Rough figures, taken from calculations and perturbed at random.

We consider O hopping between interstitial positions in CaF2 (Fm-3m, no. 225, fluorite-type, net charge 0), for which the approximate r2SCAN 3D migration barrier is about 0.02 eV.
Within approximate HSE06, the dopant energy at the interface relative to that in bulk Si0.5Ge0.5 for Sn in place of Ge or Si at the interface of Si0.5Ge0.5 on Ge(001) (1.55×10¹⁴ per cm²) (remark: the alloy is an ordered stand-in) comes to -0.04 eV.
The approximate r2SCAN (VASP, on a learned potential's structure, cutoff ev: 450, mesh ang: 32) functional places the grain boundary segregation energy per defect for the Cu Σ5(210) GB with C inserted into cavity 1 at about -1.05 eV.
Approximate HSE06 predicts the band offset shift (Si0.75Ge0.25 − Si) for the Si0.75Ge0.25/Si(001) heterostructure with an interfacial Ge or Si atom replaced by N (areal density 1.69 × 10¹⁴ cm⁻²) (remark: another sort of site lies lower; the alloy is an ordered stand-in; a nearly equal site gives another shift) to be 0.0 eV.
If approximate PBE0 is used for the C-Li pair (C_{O}–Li_{i}) in monoclinic HfO2 (P21/c, no. 14), the resulting E_bind for (C_{O}-Li_{i}) (q = -1) from C_{O} (q = -2) + Li_{i} (q = +1) (positive if bound) is 1.3 eV.
The short answer is that the approximate HSE06 energy difference ΔE (substitutional site in the 2nd Si atomic plane minus main interfacial site) for interstitial Br at the Si0.5Ge0.5/Si(111) interface (areal density 1.95 × 10¹⁴ cm⁻²) (remark: another sort of site lies lower; the alloy is an ordered stand-in) is about -0.86 eV.
The predicted φBn for the interface between TiAl and AlGaN2(000-1) (remark: this method failed its lab check), using approximate r2SCAN with HSE06 band edges, is about 0.96 eV.
If you need the impurity transfer energy from bulk GaAs to bulk Al0.5Ga0.5As for the Zn-for-Al or Zn-for-Ga substitution at the heterointerface of Al0.5Ga0.5As on (001)-oriented GaAs (areal density 1.56 × 10¹⁴ cm⁻²), approximate r2SCAN gives about 0.1 eV.
When the In0.1875Al0.8125As0.6875P0.3125/GaAs heterojunction on GaAs(001) is treated with approximate HSE06 + SOC, the valence band offset Ev(first layer) − Ev(second layer) is -0.7 eV.
Evaluating the transition level (3+/+) above Ev for the O-H pair (O_{C}–H_{i}) in zinc-blende CSi with approximate HSE06 gives about 0.45 eV.
Using approximate HSE06 + SOC, we find that the conduction band offset Ec(second layer) − Ec(first layer) for the In0.0625Al0.625Ga0.3125Sb/Al0.375Ga0.625Sb heterojunction on InAs(001) is -0.01 eV.
According to approximate r2SCAN+rVV10, the unrelaxed separation energy per unit area for 1L-ZrS3 on a CuZn(110) electrode equals 0.43 J m⁻².
For a system consisting of Cl hopping between interstitial positions in Al2O3 (C2/m, no. 12, θ-phase, singly negative), the approximate r2SCAN upper-bound migration barrier for 2D percolation within the (2 0 1) plane is 2.8 eV.
With approximate r2SCAN+rVV10, the work per unit area to separate the interface into two free surfaces for R-3m Ge4As2Te7(0001) on P-3m1 BaMg2Sb2(0001) is 0.51 J m⁻².
In the case of Zn on Al's site next to Zn on Al's site in wurtzite AlN (P63mc), the double acceptor level (−/2−) above Ev from approximate PBE0 is 2.5 eV.
